Surrogate-model predictions

A $\mathrm{C_{Si}}$-$\mathrm{Mn_{i}}$ pair in diamond cubic Si was studied in ML-predicted HSE06, where its pair binding energy (positive means attraction) for $\mathrm{C_{Si}}^{×}$ + $\mathrm{Mn_{i}}^{×}$ ⇌ ($\mathrm{C_{Si}}$–$\mathrm{Mn_{i}}$)$^{×}$ equals 0.19 eV. Within ML-r²SCAN, $\mathrm{Cr_{i}}$ migration in rhombohedral YOF (q = +3) is found to have a migration barrier of 2.14 eV. $\mathrm{Ni_{i}}$ migration in polar orthorhombic HfO$_{2}$ (q = +1) was studied in ML-r²SCAN, where its migration barrier equals 1.68 eV. Within ML-estimated HSE06, $\mathrm{Al_{i}}$ migration in monoclinic ZrO$_{2}$ (q = +3) is found to have a migration barrier of 2.22 eV. Ta migration by the interstitial mechanism in SiC (F-43m) (3C, charge +2) was studied in surrogate HSE06, where its migration barrier equals 1.82 eV. Within ML-estimated HSE06, C on Ge's site next to a vacancy of O in alpha-quartz GeO2 (P3121) (remark: shallow levels aren't counted) is found to have an E$_{c}$ − ε(+2/0) of 2.07 eV. A $\mathrm{F_{O}}$-$\mathrm{Sn_{Al}}$ pair in corundum (Al$_{2}$O$_{3}$) was studied in ML-HSE06, where its pair binding energy (positive means attraction) for neutral pair from neutral constituents equals 3.73 eV. Within ML-HSE06, $\mathrm{Fe_{i}}$ migration in β-Ga$_{2}$O$_{3}$ (q = 0) is found to have a migration barrier of 0.16 eV. Within ML-estimated HSE06, a $\mathrm{Sn_{Al}}$-$\mathrm{Sr_{Al}}$ pair in wurtzite AlN is found to have a pair binding energy (positive means attraction) for $\mathrm{Sn_{Al}}^{•}$ + $\mathrm{Sr_{Al}}$′ ⇌ ($\mathrm{Sn_{Al}}$–$\mathrm{Sr_{Al}}$)$^{×}$ of 0.53 eV. A $\mathrm{I_{O}}$-$\mathrm{In_{Mg}}$ pair in rock-salt MgO was studied in ML-predicted HSE06, where its pair binding energy (positive means attraction) for $\mathrm{I_{O}}^{•}$ + $\mathrm{In_{Mg}}^{•}$ ⇌ ($\mathrm{I_{O}}$–$\mathrm{In_{Mg}}$)$^{••}$ equals -0.42 eV. A $\mathrm{C_{As}}$-$\mathrm{Li_{In}}$ pair in CuAu-I ordered In$_{0.5}$Ga$_{0.5}$As (an ordered alloy) was studied in ML-predicted HSE06 (remark: shallow levels aren't counted), where its E$_{c}$ − ε(-1/-2) equals 0.32 eV. A $\mathrm{Cd_{Ga}}$-$\mathrm{Cl_{i}}$ pair in wurtzite GaN was studied in estimated HSE06 (remark: shallow levels aren't counted), where its ε(+1/0) − E$_{v}$ equals 0.1 eV. A $\mathrm{As_{Ga}}$-$\mathrm{Be_{Ga}}$ pair in zinc-blende GaAs (F-43m, No. 216) was studied in surrogate HSE06, where its pair binding energy (positive means attraction) for $\mathrm{As_{Ga}}^{•}$ + $\mathrm{Be_{Ga}}$′ ⇌ ($\mathrm{As_{Ga}}$–$\mathrm{Be_{Ga}}$)$^{×}$ equals 0.3 eV. N on Ge's site next to interstitial K in diamond-cubic Ge (Fd-3m) was studied in estimated HSE06, where its pair binding energy (positive means attraction) for $\mathrm{N_{Ge}}$′ + $\mathrm{K_{i}}^{•}$ ⇌ ($\mathrm{N_{Ge}}$–$\mathrm{K_{i}}$)$^{×}$ equals 1.01 eV. P on In's site next to Zn on Ga's site in InGaZnO4 (P2/m) (an ordered alloy) was studied in surrogate HSE06 (remark: shallow levels aren't counted), where its ε(+2/+1) − E$_{v}$ equals 0.17 eV. Within surrogate HSE06, a $\mathrm{As_{O}}$-$\mathrm{Ga_{La}}$ pair in rhombohedral perovskite LaAlO$_{3}$ is found to have a pair binding energy (positive means attraction) for $\mathrm{As_{O}}^{•••}$ + $\mathrm{Ga_{La}}^{×}$ ⇌ ($\mathrm{As_{O}}$–$\mathrm{Ga_{La}}$)$^{•••}$ of 1.96 eV.